{"compound": "amorphous Mo92Co4Bi4 oxynitride with 16% N", "method": "ML-r2SCAN+rVV10", "remark": "a learned potential made the glass", "Young's modulus [GPa]": 66}
{"compound": "ScPd3(100)/antimony(0001) junction", "method": "ML-r2SCAN+rVV10", "remark": "this method failed a lab check", "work of separation [J/m²]": 2.0}